Estimates, from a fitted model

Columns: ML-estimated highest zone-center phonon frequency [cm⁻¹]; ML-estimated shear modulus [GPa]
Ni₂P₀.₉As₁.₁O₇, 1114, 60
NiO10W3, 1005, 65
ErH₁₅K₆Mg₃, 1310, 21
N₂Pd, 1139, 76
Sr₂Fe₀.₃₈Mg₀.₆₂TeO₆, 770, 66
Co2NdTe2 [P63/mmc], 240, 31
As₂Nb₃, 308, 80
Na₁.₆Li₀.₄BH₄ClO₄ [P4/nmm, #129], 3581, 20
NaTm2Cl5, 279, 13
HO₂V, 1872, 68
Br₈ClNa₅Pd₂, 276, 8
Rb2Se2, 221, 7.4
Ir₃Sb₄Sm₃, 204, 53
Cs₂PdSn₂, 231, 8
Gd₂Na₂Pd₃S₁₀, 416, 20
ClFH₄O₄, 3047, 7.0
Na₀.₀₅K₀.₉₅F, 231, 16
MgN₂O₅, 1650, 17
CoP₆Si₄, 507, 63
Ba3Cu2Br2O4, 534, 28
Dy₂Fe₂H₂O₇, 1559, 63
As₁.₈₁Sb₀.₁₉O₃, 849, 16
Na₃Sb₂Tb, 191, 22
INaO₂, 696, 14
Cl₂O₆Se [C2/c, #15], 1093, 7.7
Rb2AgAs, 213, 8
AgS₃V, 420, 26
Ba₂IrO₆Pb, 743, 33
Ba₂H₆Mg, 1272, 28
BaSnGe₃O₈.₉S₀.₁, 928, 41
Ga₀.₉₈Al₀.₀₂Se [P6̄m2, #187], 335, 19
Ag₄NiO₉TeTm₂, 683, 41